To the reader: each result here is what a machine-learned model estimates the named functional would give, not a calculation or measurement. Some random noise has been added.

With the ML-HSE06 functional, the pair dissociation energy (energy needed to split the neutral pair into isolated neutral defects) for a pair of adjacent defects in monolayer WSe2 comprising the Au_W substitutional defect and an added Ni atom on top of the layer works out to 2.8 eV.
In ML-HSE06, the pair binding energy (neutral charge states, negative if unbound) associated with a complex of one Ag atom in an interstitial position and one Ta atom in an interstitial position at nearest-neighbour separation in ZnTe is 0.7 eV.
Entry for a single Pt interstitial paired with an interstitial Ag atom at nearest-neighbour distance in zinc-blende GaSb (remark: all defects neutral): ML-HSE06 pairwise binding energy = 0.9 eV.
For the nearest-neighbour configuration of the La-on-Al substitution and the H-on-N substitution in AlN, the ML-HSE06 binding energy (cost of moving the two defects far apart, all species neutral) is 1.6 eV.
For hafnon, HfSiO4 with one H atom in an interstitial position sitting right next to interstitial C, the pair dissociation energy (energy needed to split the neutral pair into isolated neutral defects) expected from ML-HSE06 is 4.1 eV.
Note on Fe at a site normally held by In and Cu at an interstitial site on neighbouring sites in zinc-blende InP: binding energy (drop in energy from two distant neutral defects to one neutral pair) with ML-HSE06 is about 1.1 eV.
If you need the binding energy (energy released when two neutral defects form a neutral pair) for one Pd atom in place of a host Si atom immediately neighbouring Re occupying one Si site in Si2N2O (Cmc21), ML-HSE06 gives about 3.60 eV.
The neutral-pair binding energy (positive when the pair is more stable than its separate neutral parts) for the V_S defect in the first coordination shell of the H_S substitutional defect in ZnS, according to ML-HSE06, is 2.4 eV.
The entry for an extra Cl atom between lattice sites paired with one Ag atom in place of a host Cd atom at nearest-neighbour distance in zinc-blende CdTe records the ML-HSE06 binding energy (separated minus paired, all defects neutral) as about 0.4 eV.
For the pair binding energy (neutral charge states, negative if unbound) for a pair of adjacent defects in α-Al2O3 comprising Re occupying one Al site and Mn at an interstitial site, the ML-HSE06 value is 2.1 eV.
With ML-HSE06, the neutral-pair binding energy (positive when the pair is more stable than its separate neutral parts) for one Se atom in place of a host O atom adjacent to an extra Mo atom between lattice sites in β-Ga2O3 is -0.7 eV.
Applied to the As vacancy immediately neighbouring one P atom in place of a host As atom in AlAs, ML-HSE06 gives the pairing energy (isolated neutral defects minus neutral pair, positive if bound) as 0.35 eV.
Question: For quartz-type GeO2 containing the vanadium interstitial and a single Te atom replacing O as nearest neighbours (remark: all defects neutral), what is the pairwise binding energy in ML-HSE06? Answer: -0.6 eV.
With exchange and correlation described by ML-HSE06, the neutral-pair binding energy (positive when the pair is more stable than its separate neutral parts) for the first-neighbour pair formed by the V_Te defect and a single Cl atom replacing Te in zinc-blende ZnTe is 0.3 eV.
Next is interstitial Fe as a nearest neighbour of an extra vanadium atom between lattice sites in cubic BN, where ML-HSE06 puts the binding energy (energy released when two neutral defects form a neutral pair) at 2.6 eV.
